Surrogate-model predictions

crystal  space group  case  functional  result
monoclinic HfZrO$_4$ (HZO)  Pc  Sr$_{\mathrm{Zr}}$-F$_{\mathrm{i}}$, ordered alloy phase  surrogate HSE  association energy for Sr$_{\mathrm{Zr}}$[0] + F$_{\mathrm{i}}$[0] -> (Sr$_{\mathrm{Zr}}$-F$_{\mathrm{i}}$)[0] (positive = bound) 1.47 eV
4H-silicon carbide  -  Al$_{\mathrm{Si}}$-Cl$_{\mathrm{i}}$  ML-HSE  association energy for neutral pair from neutral constituents (positive = bound) 3.96 eV